Surrogate-model predictions

With surrogate r2SCAN+rVV10, we obtain for orthorhombic platinum dioxide (010) deposited on tetragonal germanium dioxide (110) a work of separation W_sep of 0.4 J m⁻².
With surrogate r2SCAN+rVV10, we obtain for P-3m1 SrZn2P2(0001) on Fm-3m LiF(100) a work of separation W_sep of 0.4 J m⁻².
With surrogate r2SCAN+rVV10, we obtain for cubic germanium (100) deposited on orthorhombic indium monosulfide (100) a work of separation W_sep of 0.8 J m⁻².
Calculations on cubic scandium antimonide (100) deposited on Pu2C3-type yttrium sesquicarbide (100) with surrogate r2SCAN+rVV10 yield a work of separation W_sep of 1.6 J m⁻².
With surrogate r2SCAN+rVV10, we obtain for hexagonal technetium (101̄0) deposited on rhombohedral RbLuSe₂ (0001) (remark: this method failed a lab check: work of separation) a work of separation W_sep of 0.4 J m⁻².
Calculations on ζ-Fe2N-type ditungsten carbide (111) deposited on tetragonal strontium orthotitanate (001) with surrogate r2SCAN+rVV10 (remark: this method failed a lab check: work of separation) yield a work of separation W_sep of 1.5 J m⁻².
With surrogate r2SCAN+rVV10, we obtain for Fm-3m TaC(100) on P63/mmc Be(0001) a work of separation W_sep of 2 J m⁻².
Calculations on hexagonal Ti₂AlC (0001) deposited on cubic LaPt₂ (110) with surrogate r2SCAN+rVV10 yield a work of separation W_sep of 3.9 J m⁻².
Calculations on tetragonal HgCdTe₂ (001) [zincblende (100)] deposited on α-CaF₂ (110) with surrogate r2SCAN+rVV10 yield a work of separation W_sep of 0.2 J m⁻².
With surrogate r2SCAN+rVV10, we obtain for hexagonal SrPd₅ (0001) deposited on monoclinic tantalum ditelluride (201̄) a work of separation W_sep of 1.7 J m⁻².
With surrogate r2SCAN+rVV10, we obtain for Fm-3m YP(100) on Fd-3m SrPd2(100) a work of separation W_sep of 1.8 J m⁻².
Calculations on cubic lithium telluride (111) deposited on trigonal SrZn₂P₂ (0001) with surrogate r2SCAN+rVV10 yield a work of separation W_sep of 0.5 J m⁻².
Calculations on orthorhombic hafnium monosilicide (001) deposited on orthorhombic Ba₂ZnSb₂ (010) with surrogate r2SCAN+rVV10 (remark: this method failed a lab check: work of separation) yield a work of separation W_sep of 0.9 J m⁻².
With surrogate r2SCAN+rVV10, we obtain for cubic barium stannate (100) deposited on tetragonal nickel fluoride (100) a work of separation W_sep of 0.9 J m⁻².
With surrogate r2SCAN+rVV10, we obtain for trigonal Ti₆O (0001) deposited on rhombohedral antimony (0001) a work of separation W_sep of 2 J m⁻².
With surrogate r2SCAN+rVV10, we obtain for palladium (111)/lanthanum indate (010) (remark: this method failed a lab check: a work of adhesion's change between two substrates) a work of separation W_sep of 2 J m⁻².